Machine-learning estimates, not calculations

[surrogate hybrid DFT (HSE06)] hexagonal La2O3, defect pair of Cd on the La site and an interstitial Cr atom (Cd_La–Cr_i) (remark: shallow levels aren't counted): E(5+/3+) - E_VBM = 0.5 eV
[ML-estimated hybrid DFT (HSE06)] GaAs, defect pair of Hf on the Ga site and N on the As site (Hf_Ga–N_As) (remark: shallow levels aren't counted): E(+/0) - E_VBM = 1.19 eV
[ML-estimated hybrid DFT (HSE06)] alpha-quartz SiO2 (space group P3221, no. 154), defect pair of C on the O site and Cd on the Si site (C_O–Cd_Si) (remark: shallow levels aren't counted): E(−/2−) - E_VBM = 5.63 eV
[ML-estimated hybrid DFT (HSE06)] alpha-quartz GeO2 (space group P3121, no. 152), defect pair of La on the Ge site and Sn on the Ge site (La_Ge–Sn_Ge) (remark: shallow levels aren't counted): E(0/−) - E_VBM = 2.1 eV
[surrogate hybrid DFT (HSE06)] GaN, defect pair of Na on the Ga site and O on the N site (Na_Ga–O_N) (remark: shallow levels aren't counted): E(+/0) - E_VBM = 0.19 eV
[ML-estimated hybrid DFT (HSE06)] 4H-SiC, defect pair of N on the C site and an interstitial Li atom (N_C–Li_i) (remark: shallow levels aren't counted): E(2+/0) - E_VBM = 2.28 eV
[ML-estimated hybrid DFT (HSE06)] MgO (space group Fm-3m), Cl on O's site next to interstitial Li (remark: shallow levels aren't counted): E(2+/0) - E_VBM = 6.37 eV
[surrogate hybrid DFT (HSE06)] Si, defect pair of a single vacancy and an interstitial Co atom (V_Si–Co_i) (remark: shallow levels aren't counted): E(+/0) - E_VBM = 0.13 eV